A fitted model's guesses for real and hypothetical materials (not calculations)

With ML-HSE06 + SOC, we obtain for In0.1875Ga0.8125As0.6875Sb0.3125/MgSe on InAs(001) (remark: this method failed a lab check) a barrier height for electrons going from In0.1875Ga0.8125As0.6875Sb0.3125 to MgSe of 0.97 eV.
Calculations on SrBiTaO6 (P312) (at 300 K) with ML-r2SCAN meta-GGA yield a lattice thermal conductivity without isotope scattering of 3.8 W/m-K.
Calculations on AgCdAlSe3 (C2221) with ML-r2SCAN+rVV10 yield a modulus of elasticity in shear of 15.8 GPa.
With ML-r2SCAN meta-GGA, we obtain for Na3Ti6N8 (P-3m1) a predicted bandgap of 0.00 eV.
With ML-r2SCAN and r2SCAN+rVV10, we obtain for RbNdS2 (R-3m) an ε(0) of 11.7.
Calculations on TaTe4 (110) on a PtSb (10-10) substrate with ML-r2SCAN+rVV10 (remark: this method failed a lab check) yield an interface separation energy of 0.60 J/m^2.
With ML-r2SCAN+rVV10 with HSE06 band edges, we obtain for TiN (100)/InP (110), lattice match 3 (remark: this method failed a lab check) a φBn of 0.37 eV.
With ML-r2SCAN with HSE06 band edges, we obtain for Hf on the Zn site in ZnHf2O5 (Cmcm) (in the growth that favours it most) (remark: further charges may be stable) an energy of defect formation with the Fermi level at the gap centre of -1.30 eV.